Machine-learning estimates, not calculations

| compound | method | remark | work of separation W_sep [J m⁻²] |
|---|---|---|---|
| Immm Rb2PtS2(011) covered by I4/mcm Cr5B3(112) | ML-predicted r2SCAN+rVV10 | this method failed a lab check: work of separation | 1.5 |
| Ca(001) in contact with Mo-terminated cubic perovskite-type SrMoO3(001) | ML-predicted r2SCAN+rVV10 | this method has passed no lab check, and failed one on pairs that react | 1.8 |